Surrogate-model predictions

Formula  Symmetry  System  Theory  Result
ferroelectric orthorhombic hafnium(IV) oxide  -  N(O)-N(O) complex  estimated hybrid DFT (HSE06)  pairing energy for N(O)× + N(O)• ⇌ (N(O)-N(O))• (positive = bound) 2.31 eV
α-quartz SiO2  P3221  N on O's site next to interstitial Si  surrogate hybrid DFT (HSE06)  pairing energy for p-type limit, E_F = E_v (positive = bound) 0.64 eV